Estimates, from a fitted model

For each compound: ML-estimated Young modulus [GPa]; ML-estimated enthalpy of formation [eV/atom]; ML-estimated volume per atom [Å³]; ML-estimated bulk modulus [gigapascals]
HfCoN, 358, -1.20, 11.4, 260
Nd2Fe9.16Cr7.84, 144, 0.03, 14.1, 125
Al0.8Co6.32W0.66Ti0.22, 237, -0.11, 11.7, 204
CeB2 [P6/mmm], 267, -0.71, 12.8, 144
Ti0.7Zr0.3N, 430, -1.82, 10.4, 277
Si2P2S6, 29.5, -0.56, 22, 18.5
Sn0.99Ga0.01, 51, -0.04, 28, 51
TiC0.833B0.147, 421, -0.97, 10.6, 225
Lu2Ti2S7 [C2/m], 77, -1.79, 21, 59
Ti0.49Zr0.51B2, 546, -1.08, 9.4, 241
PGa2, 100, -0.30, 20, 61
Mn2.8Ca0.2V2O8, 108, -2.34, 12.2, 108
Ti0.73Hf0.27N, 442, -1.83, 10.2, 289
Ag2Se0.1S0.9, 28.1, -0.12, 19.3, 60
K2Ge0.1Sn1.9S5, 28.7, -0.90, 27, 19.8
Fe2.47Ge1.53N0.86, 186, -0.14, 11.7, 168
TiInFe2, 178, -0.19, 14.4, 143
Te0.75Ga0.25, 39.6, -0.28, 32, 24.5
Bi4Ta5, 105, -0.03, 23, 78
Sr5Al3, 32.2, -0.20, 37, 25.7
Zr3WO9, 215, -3.28, 11.7, 179
CuSbSO, 82, -0.74, 16.3, 69
Fe3.02Ge0.98N0.95, 232, -0.14, 10.8, 191
TaPdAu [Pnma], 189, -0.30, 16.1, 207
germanium carbide, 368, 0.12, 11.9, 198
La1.8Ce0.2C2.566, 99, -0.37, 18.5, 80
TaRh2, 256, -0.55, 14.9, 263
ScZrPdMnC4, 218, -0.44, 11.5, 188
H3C4Se4PO4, 14.7, -0.42, 16.7, 10.7
Sc2Se3, 82, -1.91, 24, 56
Ti0.2V0.8C [Fm-3m], 472, -0.63, 9.5, 272
Tm12Co2.5Pb2.5 [I4/mmm], 83, -0.42, 26, 60